Output of a DFT surrogate.

crystal; symmetry; functional; estimated band gap [eV]
Ca2 P3 Zn2; C2/m, monoclinic; ML-G0W0 with spin-orbit coupling; 1.1
YMo2F11; Ibam; ML-HSE06; 2.6
Rb2CeCoO4; I-4; ML-HSE06; 2.8
Cd1 Cu1 O4 Pb1; Imma, orthorhombic; ML-HSE06; 1.5
RbCrP2Se6S; C2; ML-HSE06; 2.5
Ca1 Lu1 O4 Y1; Pnma, orthorhombic; ML-HSE06; 5.2
F8 Fr1 In1 Sn2; P1̄, triclinic; ML-HSE06; 4.3
ZnInGaTe3S; P1; ML-DD-r2SCANH with spin-orbit coupling; 1.9
Cu5 Pt1 Zn4; C2/m, monoclinic; ML-HSE06; 0.0
Al3 B2 Fe12 Sc4 Ta1 Zr2; I4mm, tetragonal; ML-HSE06; 0.0
NiSrAuAlO4; P2/m; ML-HSE06; 2.0
Ga1 Li1 Nb2 O13 Sn2 Ti1; C222₁, orthorhombic; ML-HSE06; 4.0